compound & symmetry & case & method & remark & result \\
\hline
Be$_2$Ge$_2$AsP$_3$ & C2 & Ga$_{\mathrm{Be}}$, growth conditions giving the lowest defect formation energy & ML-r2SCAN with HSE06 band edges & further charges may be stable & formation energy ΔE$_f$ with the Fermi level at the center of the bandgap 0.35 eV \\
TaNiTe$_5$ bilayer & - & - & ML-r2SCAN+rVV10 & this method failed a lab check & reversible work of separation per unit interface area 0.347 J m-2 \\
amorphous SiAlLaMgO$_x$ (Si:Al:La:Mg = 35:24:24:17) & - & - & ML-HSE & a learned potential made the glass & predicted E$_g$ including tail states 5.55 eV \\
(11$\bar{2}$0)-oriented SrTi$_6$Zn$_4$ surface & P$\bar{6}$m2 & - & ML-r²SCAN & - & E$_{surf}$ 1.50 J m-2 \\
(331)-oriented Na$_2$RhGa surface & F$\bar{4}$3m & - & ML-r²SCAN & - & E$_{surf}$ 0.43 J m-2 \\
amorphous ZrBiHfO$_x$ (Zr:Bi:Hf = 40:37:23) & - & - & ML-r2SCAN with HSE06's shift & a learned potential made the glass; this method failed a lab check & predicted band gap energy by the Tauc method 3.77 eV \\
amorphous scandium magnesium oxide (Mg/(Sc+Mg) = 0.17) & - & - & an ML model of a learned potential & - & mass density ρ$_m$ 3.76 g/cm^3 \\
amorphous Si78Ta18Sr4 oxide & - & - & an ML model of a learned potential & - & mass density ρ$_m$ 3.18 g/cm^3 \\
amorphous TiZrBaO$_x$ (Ti:Zr:Ba = 50:41:9) & - & - & ML-r²SCAN & a learned potential made the glass & static relative permittivity ε$_r$ 24.4 \\
TaMoN on AlGaSb2(110) & - & - & ML-r2SCAN with HSE06 band edges & this method failed a lab check & E$_c$ − E$_F$ at the interface 0.43 eV \\
AgIn$_3$S$_5$ & P1 & - & ML-r2SCAN+rVV10 & - & ΔH$_f$ -0.64 eV/atom \\
nickel (Ni) & - & dilute Ba impurity & ML-r²SCAN & - & solution energy E$_{sol}$ (elemental solute reference) 5.00 eV \\
hexagonal MoTe$_2$(0001) on top of cubic SrZrO$_3$(100), coincidence cell 2 & - & - & ML-r2SCAN+rVV10 with HSE06 band edges & - & valence-band offset (MoTe$_2$ minus SrZrO$_3$) 0.98 eV \\
Li$_2$PdH$_4$ & Cmce & - & ML-r²SCAN & without LO-TO splitting & highest Γ-point phonon frequency 1937 cm-1 \\
SrAl$_2$H$_6$ & P4/nmm & - & ML-r²SCAN & - & bulk modulus B 44.7 GPa \\
Rb$_2$AsPH$_4$S$_8$ & Fdd2 & - & ML-r²SCAN & - & predicted bandgap energy 2.65 eV \\
InGaAs$_2$–a-La$_{0.7}$Y$_{0.3}$O$_{1.5}$ interface & - & - & ML-r2SCAN with hybrid band edges & a learned potential made the glass; this method failed a lab check & conduction-band offset (La$_{0.7}$Y$_{0.3}$O$_{1.5}$ minus InGaAs$_2$) 2.68 eV \\
P42/m La2Pd2O5(110) on I4/mmm SnF4(001) & - & - & ML-r2SCAN+rVV10 with HSE06 band edges & - & valence-band offset (La$_2$Pd$_2$O$_5$ minus SnF$_4$) 4.43 eV \\
zinc monosulfide (ZnS) & F$\bar{4}$3m & (110) facet & an ML model of the study of adsorption in HSE06+D4 (starting from r2SCAN's structures) & - & HSE06+D4 adsorption energy of oxygen 2.45 eV \\
C$_{21}$H$_{12}$BrN$_3$O & P$\bar{1}$ & - & ML-r2SCAN+rVV10 & - & predicted bandgap energy 2.00 eV \\
Mn5Si3 & I4/mcm & Mn migration by the vacancy mechanism, path: the easiest & ML-r2SCAN on a learned potential's paths & - & diffusion barrier 1.12 eV \\
monolayer WSi2N4 on Co(0001) & - & - & ML-r2SCAN+rVV10 with HSE06 band edges & this method failed a lab check & E$_c$ − E$_F$ at the interface 1.01 eV \\
Bi$_4$WMoO$_{12}$ & P2$_1$ & - & ML-r²SCAN & - & ΔH$_f$ -1.79 eV/atom \\
amorphous Nb–Sb (51 at.% Nb and 49 at.% Sb) & - & - & ML-r2SCAN+rVV10 & a learned potential made the glass & ΔE$_{form}$ -0.09 eV/atom \\